Output of a DFT surrogate for materials that may not exist:

With ML-r2SCAN, we obtain for a neutral Ta vacancy in Ta3In3P (space group Fd-3m) (Ta-rich) a ΔE_f of 0.74 eV.

With ML-r2SCAN+rVV10, we obtain for a neutral S vacancy in Cd4ZnS5 (space group R3m) (μ_S at the S-rich limit) a ΔE_f of 2.65 eV.

Calculations on a neutral Zr vacancy in ZrScS (space group P4/nmm) (μ_Zr at the Zr-rich limit) with ML-r2SCAN+rVV10 yield a ΔE_f of 2.06 eV.

Calculations on a neutral Zn vacancy in Zn3W (space group R-3m) (μ_Zn at the Zn-rich limit) with ML-r2SCAN yield a ΔE_f of 1.27 eV.

With ML-r2SCAN, we obtain for a neutral Nb vacancy in ZnRu5Nb4 (space group Pmc2_1) (μ_Nb at the Nb-rich limit) a ΔE_f of 1.97 eV.

Calculations on a neutral Ag vacancy in AgSrBa4 (space group C2/c) (μ_Ag at the Ag-rich limit) with ML-r2SCAN yield a ΔE_f of 0.52 eV.

Calculations on a neutral O vacancy in AgSmNdCsS2O2 (space group P1) (μ_O at the O-rich limit) with ML-r2SCAN yield a ΔE_f of 5.96 eV.

With ML-r2SCAN, we obtain for a neutral N vacancy in MgCN2 (space group Cmcm) (N-rich) a ΔE_f of 3.68 eV.

With ML-r2SCAN+rVV10, we obtain for a neutral S vacancy in Ag2CdSiS4 (space group I-42m) (S-rich) a ΔE_f of 2.41 eV.

Calculations on a neutral O vacancy in MoBa16Te7O40 (space group P-1) (μ_O at the O-rich limit) with ML-r2SCAN yield a ΔE_f of 1.98 eV.

With ML-r2SCAN, we obtain for a neutral O vacancy in potassium metaantimonate (space group Pm-3m) (μ_O at the O-rich limit) a ΔE_f of 2.64 eV.

With ML-r2SCAN, we obtain for a neutral Ir vacancy in Sn5Ir6B2 (space group P-62m) (μ_Ir at the Ir-rich limit) a ΔE_f of 1.17 eV.

Calculations on a neutral O vacancy in MoLaCa2O5N (space group Cmc2_1) (μ_O at the O-rich limit) with ML-r2SCAN yield a ΔE_f of 5.27 eV.

With ML-r2SCAN+U, we obtain for a neutral F vacancy in FeAg2F5 (space group C2/c) (μ_F at the F-rich limit) a ΔE_f of 3.72 eV.

Calculations on a neutral N vacancy in Sc2B3N5 (space group P2_1) (μ_N at the N-rich limit) with ML-r2SCAN yield a ΔE_f of 3.71 eV.

Calculations on a neutral La vacancy in La4SrO8 (space group R-3m) (μ_La at the La-rich limit) with ML-r2SCAN+U yield a ΔE_f of 11.38 eV.